crystal, symmetry, case, theory, remark, result
Hf8ThC9, "I4/mmm, No. 139", -, ML-r2SCAN, -, estimated band-gap energy 0.0 eV
BiFe3O6, "P6/m, No. 175", -, ML-r2SCAN+U and HSE06, -, ion-clamped dielectric constant 5.0
GaMoTe2(111), "F-43m, No. 216", -, ML-r2SCAN+rVV10, -, work function Φ 4.4 eV
single-layer InSe in contact with Ru (0001), -, -, ML-r2SCAN+rVV10 with HSE06 band edges, this method failed a lab check, electron Schottky barrier 0.5 eV
Ir2RuSi(100), "P42/n, No. 86", -, ML-r2SCAN, -, work function Φ 4.9 eV
ordered HgTe0.5S0.5, "R3m, No. 160", -, ML-r2SCAN+rVV10, without LO-TO splitting, highest-frequency Γ mode without LO–TO splitting 232 cm^-1
Mg3Pt2Sn2, "P63/mmc, No. 194", -, "ML-r2SCAN, quasi-harmonic to first order", -, mean linear thermal expansion coefficient at 300 K from r2SCAN 14 ppm/°C
aluminum niobate (AlNbO4), "Cmcm, No. 63", (011) surface plane, ML-r2SCAN+rVV10, -, ionization potential (IP) 7.9 eV
monoclinic Ni3Sn4 (100)/HfO2 (100) [P42/mnm] interface, -, -, ML-r2SCAN+rVV10 with HSE06 band edges, this method failed a lab check, electron Schottky barrier 1.6 eV
Sc2NiTe4Ir2O14, P4/n, -, ML-r2SCAN, -, estimated band-gap energy 1.4 eV
tetragonal CdZnTe2 (001) [zincblende (100)]/hexagonal ZnO (11-20) interface, -, -, ML-r2SCAN+rVV10 with HSE06 band edges, -, valence band offset of CdZnTe2 with respect to ZnO 1.7 eV
SrCaMg4Be4Te10(110), "P21/c, No. 14", from the bulk band edges, ML-r2SCAN+rVV10, -, ionization potential (IP) 5.4 eV